weinschenkite (YPO4·2H2O)
functional: ML-r2SCAN+rVV10
effective hole mass: 7.9 m_0

Sr15Cu8PdO24 [C2]
functional: ML-r2SCAN+U
effective hole mass: 3.4 m_0

NaScO2 [P63/mmc]
functional: ML-r²SCAN
effective hole mass: 2.26 m_0

ThZrF8 [P21/c]
functional: ML-r²SCAN
effective hole mass: 14.9 m_0

Ta2Cu2Ag2Ge2O9 [P-1]
functional: ML-r²SCAN
effective hole mass: 3.9 m_0

K2ZnCl2F2 [I4/mmm]
functional: ML-r²SCAN
effective hole mass: 2.73 m_0

LiAlAs2O7 [P21/c]
functional: ML-r²SCAN
effective hole mass: 5.0 m_0

CdSc2O4 [Pnma]
functional: ML-r²SCAN
effective hole mass: 2.47 m_0

Mg4AsNO [Cmcm]
functional: ML-r2SCAN+rVV10
effective hole mass: 0.63 m_0

AuGaS2 [Fdd2]
functional: ML-r²SCAN
effective hole mass: 0.79 m_0

I18Cl13Br [P-1]
functional: ML-r2SCAN+rVV10
effective hole mass: 3.3 m_0

Rb2UI2Br4 [I4/mmm]
functional: ML-r2SCAN+U
effective hole mass: 6.4 m_0